# Values estimated by a neural network for real and hypothetical materials (not simulated directly)

Formula	Space group	System	Functional	Remark	(1+/0) level relative to the valence band maximum [eV]
CaO	Fm-3m	O vacancy	ML-r²SCAN with HSE06 band edges	further charges may be stable	3.86